Within ML-r2SCAN+rVV10, trigonal C10 K6 N10 Ni5 Rb4 (#164) is found to have a hole DOS effective mass of 10.0 m_e.
Within ML-r2SCAN+rVV10, orthorhombic Ca3 O6 S1 (#63) is found to have a hole DOS effective mass of 5.5 m_e.
triclinic Ag2 As1 Na1 Nb2 O9 (#1) was studied in ML-DFT (r2SCAN), where its hole DOS effective mass equals 6.4 m_e.
triclinic Ag1 Br4 Cl12 Co1 Rb7 U2 (#2) was studied in ML-r2SCAN+U+rVV10, where its hole DOS effective mass equals 10.5 m_e.
monoclinic Ca2 Mn1 O6 Sb1 (#11) was studied in ML-r2SCAN+U, where its hole DOS effective mass equals 3.41 m_e.
hexagonal As1 P1 Sr2 (#187) was studied in ML-r2SCAN+rVV10, where its hole DOS effective mass equals 1.21 m_e.
Within ML-r2SCAN+U, MnGeFeF6 (P-31c) is found to have a hole DOS effective mass of 13.4 m_e.
orthorhombic Br6 S2 Sn5 (#70) was studied in ML-r2SCAN+rVV10, where its hole DOS effective mass equals 1.62 m_e.
triclinic Cr1 Ga2 O6 Sb1 (#1) was studied in ML-r2SCAN+U, where its hole DOS effective mass equals 5.7 m_e.
cubic platinum bismuth fluoride PtBiF₇ (#205) was studied in ML-DFT (r2SCAN), where its hole DOS effective mass equals 10.7 m_e.
Within ML-DFT (r2SCAN), tetragonal Ag1 As1 Li2 O4 (#121) is found to have a hole DOS effective mass of 6.9 m_e.
Within ML-DFT (r2SCAN), tetragonal lithium bismuth cadmium oxide LiBiCd₂O₄ (#119) is found to have a hole DOS effective mass of 1.13 m_e.
triclinic Ge1 H10 N3 O4 P1 Se1 (#2) was studied in ML-r2SCAN+rVV10, where its hole DOS effective mass equals 7.0 m_e.
Within ML-r2SCAN+rVV10, C8H20N2NiO6 (P21/c) is found to have a hole DOS effective mass of 9.1 m_e.
Within ML-r2SCAN+U+rVV10, monoclinic rubidium calcium manganese hydride RbCaMnH₅ (#15) is found to have a hole DOS effective mass of 11.1 m_e.
MgHfMoO6 (P42nm) was studied in ML-DFT (r2SCAN), where its hole DOS effective mass equals 2.13 m_e.
tetragonal O16 Sb3 Ta1 Y4 (#141) was studied in ML-DFT (r2SCAN), where its hole DOS effective mass equals 4.8 m_e.
Within ML-DFT (r2SCAN), monoclinic Ga2 O9 Ti3 (#4) is found to have a hole DOS effective mass of 5.7 m_e.
Within ML-r2SCAN+rVV10, orthorhombic F2 O2 Te1 (#26) is found to have a hole DOS effective mass of 6.1 m_e.
Within ML-DFT (r2SCAN), monoclinic F2 O1 W1 (#4) is found to have a hole DOS effective mass of 6.6 m_e.
Within ML-r2SCAN+U+rVV10, triclinic F3 La1 O1 (#2) is found to have a hole DOS effective mass of 13.4 m_e.
monoclinic Se4 Te1 Zr1 (#10) was studied in ML-r2SCAN+rVV10, where its hole DOS effective mass equals 0.54 m_e.
Within ML-r2SCAN+U, tetragonal lithium thallium iron oxide Li₂TlFeO₄ (#82) is found to have a hole DOS effective mass of 6.5 m_e.
Within ML-r2SCAN+rVV10, tetragonal silver niobium vanadium selenide Ag₁₅Nb₂V₃Se₂₀ (#111) is found to have a hole DOS effective mass of 1.50 m_e.
Within ML-DFT (r2SCAN), triclinic vanadium chromium indium oxide V₃Cr₃InO₁₃ (#1) is found to have a hole DOS effective mass of 5.9 m_e.
ScInSO6 (P312) was studied in ML-DFT (r2SCAN), where its hole DOS effective mass equals 8.4 m_e.
triclinic Al2 Ca1 H16 N10 Ra1 Ti1 (#2) was studied in ML-r2SCAN+rVV10, where its hole DOS effective mass equals 7.1 m_e.
Within ML-r2SCAN+U, rhombohedral calcium cobalt fluoride CaCoF₆ (#148) is found to have a hole DOS effective mass of 15.2 m_e.
Within ML-DFT (r2SCAN), tetragonal holmium aluminum chromium oxide HoAlCrO₆ (#102) is found to have a hole DOS effective mass of 2.80 m_e.
Within ML-r2SCAN+U+rVV10, triclinic silver cobalt fluoride AgCoF₆ (#2) is found to have a hole DOS effective mass of 5.5 m_e.
SrIrF6 (C2/c) was studied in ML-DFT (r2SCAN), where its hole DOS effective mass equals 14.6 m_e.
Within ML-r2SCAN+U, monoclinic Ba9 Hf7 La1 O27 W1 (#3) is found to have a hole DOS effective mass of 5.4 m_e.